Estimates from a network trained on simulations for materials that may not exist:

With ML-r2SCAN, we obtain for triclinic ordered Ba0.5Ca0.5Zn in P1, no. 1 an absorptive part ε_2 of the complex permittivity for 633 nm light of 10.